Estimates for ideal, clean interfaces

ML-predicted r2SCAN+rVV10 gives a SiS<sub>2</sub> (110) (Ibam)/CuBr (110) (F-43m) junction a W<sub>sep</sub> of 0.21 J m-2.
ML-predicted r2SCAN+rVV10 gives a Pt (100) (Fm-3m)/LaMg<sub>2</sub> (100) (Fd-3m) junction a W<sub>sep</sub> of 4.48 J m-2.
ML-predicted r2SCAN+rVV10 gives Cmcm TaB(010) on Pnnm PtGe2(101) a W<sub>sep</sub> of 4.14 J m-2.
ML-predicted r2SCAN+rVV10 predicts that a Co (100) (Fm-3m)/Pd (100) (Fm-3m) junction has a W<sub>sep</sub> of 3.94 J m-2.